Surrogate-model predictions for possibly hypothetical materials

glassy 77.3HfO<sub>2</sub>–19Ta<sub>2</sub>O<sub>5</sub>–3.7Al<sub>2</sub>O<sub>3</sub> (mol%) was studied in ML-r²SCAN+rVV10 (remark: a learned potential made the glass), where its modulus of elasticity equals 132 GPa. amorphous In77Zn21La2 oxide was studied in ML-r²SCAN+rVV10 (remark: a learned potential made the glass), where its modulus of elasticity equals 106 GPa. glassy C<sub>58</sub>H<sub>26</sub>Ti<sub>16</sub> (2.281 g/cc) was studied in ML-r²SCAN+rVV10 (remark: a learned potential made the glass), where its modulus of elasticity equals 213 GPa. a-Sc26.1Zr12.9O53.1N7.9 was studied in ML-r²SCAN+rVV10 (remark: a learned potential made the glass), where its modulus of elasticity equals 143 GPa. glassy 81SiO<sub>2</sub>–17ZrO<sub>2</sub>–2MgO (mol%) was studied in ML-r²SCAN+rVV10 (remark: a learned potential made the glass), where its modulus of elasticity equals 67 GPa. Within ML-r²SCAN+rVV10, glassy Ge<sub>14</sub>Sb<sub>24</sub>In<sub>21</sub>Se<sub>41</sub> (remark: a learned potential made the glass) is found to have a modulus of elasticity of 32.6 GPa. amorphous Si47Al32Co21 oxide was studied in ML-r²SCAN+rVV10 (remark: a learned potential made the glass), where its modulus of elasticity equals 83 GPa. Within ML-r²SCAN+rVV10, amorphous In16S57Ag27 (remark: a learned potential made the glass) is found to have a modulus of elasticity of 38.6 GPa. Within ML-r²SCAN+rVV10, amorphous Bi68Te32 oxide (remark: a learned potential made the glass) is found to have a modulus of elasticity of 41.1 GPa. Within ML-r²SCAN+rVV10, amorphous Mg5Se61S34 (remark: a learned potential made the glass) is found to have a modulus of elasticity of 11.7 GPa. glassy 46.2B<sub>2</sub>O<sub>3</sub>–48.5SiO<sub>2</sub>–5.3Sc<sub>2</sub>O<sub>3</sub> (mol%) was studied in ML-r²SCAN+rVV10 (remark: a learned potential made the glass), where its modulus of elasticity equals 38.2 GPa. Within ML-r²SCAN+rVV10, glassy Ga<sub>19</sub>Sb<sub>9</sub>Te<sub>37</sub>Se<sub>35</sub> (remark: a learned potential made the glass) is found to have a modulus of elasticity of 23.0 GPa. glassy B<sub>35</sub>Nb<sub>49</sub>O<sub>16</sub> (1.946 g/cc) was studied in ML-r²SCAN+rVV10 (remark: a learned potential made the glass), where its modulus of elasticity equals 186 GPa. glassy 74.2ZnO–22.7ZrO<sub>2</sub>–3.1In<sub>2</sub>O<sub>3</sub> (mol%) was studied in ML-r²SCAN+rVV10 (remark: a learned potential made the glass), where its modulus of elasticity equals 101 GPa. Within ML-r²SCAN+rVV10, amorphous Nb46Sb24Se30 (remark: a learned potential made the glass) is found to have a modulus of elasticity of 67 GPa. Within ML-r²SCAN+rVV10, glassy Si<sub>0.94</sub>Ca<sub>0.06</sub>O<sub>1.411</sub>N<sub>0.353</sub> (remark: a learned potential made the glass) is found to have a modulus of elasticity of 95 GPa. Within ML-r²SCAN+rVV10, glassy 85TeO<sub>2</sub>–15SiO<sub>2</sub> (mol%) (remark: a learned potential made the glass) is found to have a modulus of elasticity of 47.3 GPa. Within ML-r²SCAN+rVV10, glassy 95.3ZrO<sub>2</sub>–4.7Al<sub>2</sub>O<sub>3</sub> (mol%) (remark: a learned potential made the glass) is found to have a modulus of elasticity of 141 GPa. amorphous Hf60Y22Nb14Si4 oxynitride with 7% N was studied in ML-r²SCAN+rVV10 (remark: a learned potential made the glass), where its modulus of elasticity equals 133 GPa. glassy Ge<sub>28</sub>Si<sub>14</sub>Nb<sub>34</sub>Ag<sub>24</sub> was studied in ML-r²SCAN+rVV10 (remark: a learned potential made the glass), where its modulus of elasticity equals 106 GPa. Within ML-r²SCAN+rVV10, amorphous Si83C17 at 1.836 g/cm³ (remark: a learned potential made the glass) is found to have a modulus of elasticity of 77 GPa. Within ML-r²SCAN+rVV10, glassy Zr<sub>65</sub>N<sub>20</sub>Si<sub>15</sub> (2.115 g/cc) (remark: a learned potential made the glass) is found to have a modulus of elasticity of 134 GPa. glassy 75.3TiO<sub>2</sub>–11.8Ta<sub>2</sub>O<sub>5</sub>–5.9Sc<sub>2</sub>O<sub>3</sub>–7.1ZrO<sub>2</sub> (mol%) was studied in ML-r²SCAN+rVV10 (remark: a learned potential made the glass), where its modulus of elasticity equals 118 GPa. Within ML-r²SCAN+rVV10, amorphous Te29Sb33Se38 (remark: a learned potential made the glass) is found to have a modulus of elasticity of 19.7 GPa.